Estimates for ideal, clean interfaces

## GeTe(11-20) (R3m) on a KrF2(101) (I4/mmm) substrate
ML-estimated r²SCAN+rVV10 results
separation work: 1.8 J m⁻²

## Pt6Si5(001) (P21/m) on a SrSn2As2(0001) (R-3m) substrate
ML-estimated r²SCAN+rVV10 results
separation work: 1.5 J m⁻²

## ScPd3(111) (Pm-3m) on a PrB6(111) (Pm-3m) substrate
ML-estimated r²SCAN+rVV10 results
separation work: 3.2 J m⁻²

## Cmcm CaSO4(001) on P-3m1 SrZn2P2(0001)
ML-estimated r²SCAN+rVV10 results
separation work: 0.4 J m⁻²

## ScAl3(110) (Pm-3m) on a SrRuO3(100) (Pnma) substrate
ML-estimated r²SCAN+rVV10 results
separation work: 3.5 J m⁻²

## CaGeN2(100) (I-42d) on a TlBiTe2(01-12) (R-3m) substrate
ML-estimated r²SCAN+rVV10 results
separation work: 1.1 J m⁻²

## MnAs(10-10) (P63/mmc) on a NiS(11-20) (R3m) substrate
ML-estimated r²SCAN+rVV10 results
separation work: 1.3 J m⁻²

## YbSi2(11-20) (P6/mmm) on an InSe(0001) (P63/mmc) substrate
ML-estimated r²SCAN+rVV10 results
remark: this method failed a lab check: work of separation
separation work: 0.6 J m⁻²